Predictions of a model fitted to DFT:

ML-RPBE run on (110)-oriented Y2WCO8 surface (P4_2/mnm, #136) finished: adsorption energy of H by RPBE = 0.55 eV
an ML model of the study of adsorption in HSE06 (starting from r2SCAN's structures) run on (11-20)-oriented Zr12Ni4SnSb3Se20 surface (P3m1, #156) finished: adsorption energy of O by HSE06 = -1.15 eV
ML-DFT-r2SCAN run on (100)-oriented TiPdSn surface (F-43m, #216) finished: adsorption energy of N by r2SCAN = -1.40 eV
an ML model of the study of adsorption in HSE06+D4 (starting from r2SCAN's structures) run on (101)-oriented Mg14Ta7In32Si16Sn3 surface (P222, #16) finished: adsorption energy of OH by HSE06+D4 = -1.39 eV